Values estimated by a neural network for known or invented materials (not calculations).

According to ML-DFT (r2SCAN), SrMg4Mo3O10 [Ibam] has a high-frequency dielectric constant of 5.05. According to ML-hybrid DFT (HSE06), Li5In5Sn3Pb2O20 [Pbcm] has a high-frequency dielectric constant of 3.90. According to ML-DFT (r2SCAN), TaPO5 [C2] has an ion-clamped dielectric constant (r²SCAN) of 3.59. At the ML-DFT (r2SCAN) level, Ba3Sr2Te5O20 [P-1] shows an ion-clamped dielectric constant (r²SCAN) of 3.42. According to ML-hybrid DFT (HSE06), Hf3SeO8 [P-1] has a high-frequency dielectric constant of 4.15. At the ML-hybrid DFT (HSE06) level, FeAlGeO5 [Cmc2_1] shows a high-frequency dielectric constant of 3.82. According to ML-hybrid DFT (HSE06), La3O4At [P4/mmm] has a high-frequency dielectric constant of 4.41. At the ML-hybrid DFT (HSE06) level, Ce2ScGaO6 [P2_1/c] shows a high-frequency dielectric constant of 4.37. According to ML-DFT (r2SCAN), uranyl molybdate (UMoO6) [Pbcm] has an ion-clamped dielectric constant (r²SCAN) of 4.09. At the ML-r²SCANh level, RaSr3Ti4O12 [P4/mmm] shows a high-frequency dielectric constant of 5.35. According to ML-hybrid DFT (HSE06), Ba2WO5 [Cmc2_1] has a high-frequency dielectric constant of 3.45. At the ML-r²SCAN+U and HSE06 level, CoTiNbO6 [P4_2nm] shows a high-frequency dielectric constant of 6.29. According to ML-r²SCAN and r²SCAN+rVV10, Y2In2Se5 [P3m1] has a high-frequency dielectric constant of 7.26. According to ML-hybrid DFT (HSE06), Rb2WBr6 [Fm-3m] has a high-frequency dielectric constant of 3.52. At the ML-hybrid DFT (HSE06) level, Al2Tl2SiCO8 [P2_1/c] shows a high-frequency dielectric constant of 3.00. At the ML-DFT (r2SCAN) level, SrHfSiGe2O9 [P4/nmm] shows a high-frequency dielectric constant of 3.35.